README: all listed values are machine-learned estimates of what the stated method would give and should not be cited as calculations or measurements. Some random noise has been added.

In this work, the minimum segregation energy (interface minus semiconductor interior, at the most favourable site) for substitutional aluminum at an interface site in the hafnium digermanide (C49)/silicon(110) stack (remark: an idealized interface) at the ML-estimated DFT-r2SCAN level is -1.3 eV.
Here the segregation energy (dopant energy at the best interface site minus that inside the semiconductor) for substitutional boron at the silicon(111) face beneath a layer of erbium (remark: an idealized interface) is given by ML-estimated DFT-r2SCAN as -0.92 eV.
When the sulfur interstitial where a-Si0.7Ge0.3O2 meets silicon(001) (remark: an idealized interface; a learned potential made the glass) is treated with ML-estimated DFT-r2SCAN, the segregation energy per atom (most stable interface position minus a position inside the semiconductor) is -0.9 eV.
Going by ML-estimated DFT-r2SCAN, the segregation energy (dopant energy at the best interface site minus that inside the semiconductor) for interstitial palladium at the interface between HfIr3 (relaxed from COD 1522740) and silicon(001) (remark: an idealized interface) should be -2.6 eV.
For an interstitial silver atom in the interfacial region of ZrGa2/germanium(001) (remark: an idealized interface), the interfacial segregation energy (energy at the preferred interface site, taking the semiconductor interior as zero) expected from ML-estimated DFT-r2SCAN is about -2.0 eV.
